Approximate values: calculated results with some random noise added.

For Y_Zr-Ga_Hf in ordered Hf0.5Zr0.5O2 (Pc, ordered alloy phase) (remark: Ga_Hf–Y_Zr(-4) can rearrange into a lower defect; some electrons of Ga_Hf–Y_Zr(-4) may be the host's own; the host may rearrange around Ga_Hf–Y_Zr(-4)), the approximate HSE06 transition level ε(2−/4−) measured from the VBM is 5.70 eV.
Within approximate r2SCAN+rVV10 with HSE06 band edges, the E_v(BiTeCl) - E_v(SnO) for a bilayer with SnO on top of BiTeCl (remark: this method failed a lab check: barrier for holes) comes to -1.07 eV.
Approximate HSE06 | C_i-Ge_Si in elemental silicon-I | pair binding energy (neutral defects, positive if bound) | about 0.3 eV
The approximate HSE06 number for the pair binding energy (neutral defects, positive if bound) of P_C-Be_Si in 4H-carborundum (P6_3mc) is 3.6 eV.
